Estimates, from a fitted model

ML-estimated α_L [10⁻⁶/K]:
Mo0.66V0.34 | 6.4
Ba0.95Mn0.05LiF2.8O0.1 | 25.7
GdB2 | 7.9
Cs5Cu2Br9 | 33.1
Tl2P (Fm-3m, No. 225) | 19.4
MgCrCo2GeO8 | 9.2
Al7Sn2Cl9C2 | 19.0
Mn0.97Mg0.02Ca0.0098Sr0.0002GeO3 | 8.2
Sb0.33Se0.67 | 17.5
LaRbC2O6 | 20.8
YMnNiRh | 11.8
MnBi3 | 19.3
Zn2P1.85V0.15O7 | 7.0
Ni0.382Bi2.0864Sb0.5216O4 | 12.8
Nb2RhN | 6.8
YBe13 | 8.9